Calculated results with some random noise added

| crystal | symmetry | system | functional | remark | result |
|---|---|---|---|---|---|
| cubic calcium fluoride | - | nearest-neighbor $\mathrm{Na_{Ca}}$–$\mathrm{Na_{Ca}}$ pair | approximate hybrid DFT (HSE06) | - | binding energy E$_{b}$ (($\mathrm{Na_{Ca}}$–$\mathrm{Na_{Ca}}$)′′ formed from $\mathrm{Na_{Ca}}$′ + $\mathrm{Na_{Ca}}$′, positive if bound) -0.76 eV |
| InGaZnO4 | P2/m | W on In's site next to interstitial O, an ordered alloy | approximate hybrid DFT (HSE06) | - | E$_{c}$ − ε(+3/+1) 2.04 eV |
| monoclinic HfO2 | P21/c | Mg on Hf's site next to N on O's site | approximate hybrid DFT (HSE06) | Mg_Hf–N_O(+3) has rearranged away from the named sites; the host may rearrange around N_O(+3) | binding energy E$_{b}$ (($\mathrm{Mg_{Hf}}$–$\mathrm{N_{O}}$)$^{•••}$ formed from $\mathrm{Mg_{Hf}}^{×}$ + $\mathrm{N_{O}}^{•••}$, positive if bound) 3.05 eV |
| ZB gallium arsenide | - | nearest-neighbor $\mathrm{Si_{As}}$–$\mathrm{Se_{As}}$ pair | approximate hybrid DFT (HSE06) | - | binding energy E$_{b}$ (($\mathrm{Se_{As}}$–$\mathrm{Si_{As}}$)$^{×}$ formed from $\mathrm{Se_{As}}^{•}$ + $\mathrm{Si_{As}}$′, positive if bound) 0.59 eV |